Estimated by a model fitted to DFT

| Formula | Functional | Remark | Result |
|---|---|---|---|
| Fm-3m Co2FeSi(110) on P4/mmm FePd(001) | ML-estimated r2SCAN+rVV10 | - | work of separation per unit area 4.32 J/m2 |
| film of Co2Si (101) [Pnma] on MnTe (0001) [P6_3/mmc] | ML-estimated r2SCAN+rVV10 | this method failed a lab check: work of separation | work of separation per unit area 1.99 J/m2 |
| film of Co (111) [Fm-3m] on Pd2Si (10-10) [P-62m] | ML-estimated r2SCAN+rVV10 | - | work of separation per unit area 3.56 J/m2 |
| Pnma Ni2Ge(101) on Fm-3m Mg2Si(111) | ML-estimated r2SCAN+rVV10 | this method failed a lab check: work of separation | work of separation per unit area 1.91 J/m2 |
| film of V5Si3 (110) [I4/mcm] on RuAl (110) [Pm-3m] | ML-estimated r2SCAN+rVV10 | - | work of separation per unit area 4.79 J/m2 |
| Sr (111) on YB2 (10−11) | ML-estimated r2SCAN+rVV10 | this method has passed no lab check, and failed one on pairs that react | interface separation energy 1.37 J/m2 |
| film of NiS (10-11) [R3m] on NaErS2 (10-14) [R-3m] | ML-estimated r2SCAN+rVV10 | this method failed a lab check: work of separation | work of separation per unit area 0.66 J/m2 |
| film of CrB4 (100) [Pnnm] on MnPd (001) [P4/mmm] | ML-estimated r2SCAN+rVV10 | - | work of separation per unit area 5.36 J/m2 |
| film of SmRh (110) [Pm-3m] on Be (0001) [P6_3/mmc] | ML-estimated r2SCAN+rVV10 | - | work of separation per unit area 2.84 J/m2 |
| film of BaZnF4 (110) [Cmc2_1] on MgO (100) [Fm-3m] | ML-estimated r2SCAN+rVV10 | - | work of separation per unit area 0.85 J/m2 |
| Ca (111) on Ca-terminated CaSnO3 (010) | ML-estimated r2SCAN+rVV10 | this method failed a lab check: a work of adhesion's change between two substrates | interface separation energy 1.29 J/m2 |
| film of BiOBr (001) [P4/nmm] on MoS2 (0001) [P6_3/mmc] | ML-estimated r2SCAN+rVV10 | - | work of separation per unit area 0.26 J/m2 |
| film of NdGa2 (0001) [P6/mmm] on LaRh2 (110) [Fd-3m] | ML-estimated r2SCAN+rVV10 | - | work of separation per unit area 3.39 J/m2 |
| film of BN (0001) [P6_3/mmc] on Li3As (10-10) [P6_3/mmc] | ML-estimated r2SCAN+rVV10 | - | work of separation per unit area 0.27 J/m2 |
| I4/mcm W5Si3(100) on P41212 SiO2(001) | ML-estimated r2SCAN+rVV10 | this method failed a lab check: work of separation | work of separation per unit area 2.45 J/m2 |
| film of ZrB2 (10-11) [P6/mmm] on TiIr3 (110) [Pm-3m] | ML-estimated r2SCAN+rVV10 | - | work of separation per unit area 4.78 J/m2 |